These calculated values have been blurred a little, so none is exact.

As for a pair made of O-site N and an O vacancy in hafnium dioxide (Pca21) (remark: N_O–v_O(+6) may not be converged; a level of N_O–v_O may be missing), the binding energy (positive if they attract) (N_O(+4) + v_O(+2) → N_O–v_O(+6)) with approximate PBE0 comes out at -0.55 eV.
Checked the approximate hybrid DFT (HSE06) binding energy (positive if they attract) (Ge_Si(0) + K_i(+1) → Ge_Si–K_i(+1)) for Ge on Si's site next to interstitial K in α-quartz SiO2 (P3221) and got 0.02 eV.
With approximate PBE0, the binding energy (positive if they attract) (v_O(0) + v_O(+1) → v_O–v_O(+1)) for a pair made of an O vacancy and an O vacancy in rhombohedral lanthanum aluminum oxide (R-3c) is about 0.07 eV.
The approximate hybrid DFT (HSE06) data give the binding energy (positive if they attract) (As_Ga(+2) + Be_Ga(-1) → As_Ga–Be_Ga(+1)) for a pair made of an As antisite on the Ga site and Ga-site Be in zinc-blende gallium(III) arsenide as 0.56 eV.
